ML-r2SCAN meta-GGA gives Cs3Cd2SbO6 (C2/m, No. 12) a r2SCAN electronic dielectric constant of 3.99.
ML-r2SCAN and r2SCAN+rVV10 gives AgMg2AlSe4 (I-42m) a high-frequency relative permittivity of 5.08.
ML-r2SCAN+U and HSE06 predicts that InCr(BiO3)2 (R-3, No. 148) has a high-frequency relative permittivity of 5.77.
ML-HSE06 hybrid DFT predicts that HfP2O6F2 (P-3, No. 147) has a high-frequency relative permittivity of 2.44.
ML-r2SCAN meta-GGA predicts that Nb2SiO7 (P4/mbm, No. 127) has a high-frequency relative permittivity of 4.77.
ML-r2SCAN meta-GGA gives Na4Sb2O7 (C2/c) a high-frequency relative permittivity of 2.97.
ML-DFT (PBEsol) gives CuZn2BS4 (C2/c) a high-frequency relative permittivity of 7.30.
ML-HSE06 hybrid DFT predicts that Cu3Sc3SiSe8 (P-4) has a high-frequency relative permittivity of 7.75.
ML-r2SCAN meta-GGA predicts that TlNpVO6 (C2, No. 5) has a high-frequency relative permittivity of 4.87.
ML-HSE06 hybrid DFT gives CuGaMoO5 (Pbcn, No. 60) a high-frequency relative permittivity of 4.95.
ML-r2SCAN meta-GGA gives Li18AcB3O18 (C2/c) a r2SCAN electronic dielectric constant of 2.74.
ML-r2SCAN meta-GGA gives Li2CdGa4Si2O12 (Pm, No. 6) a r2SCAN electronic dielectric constant of 3.14.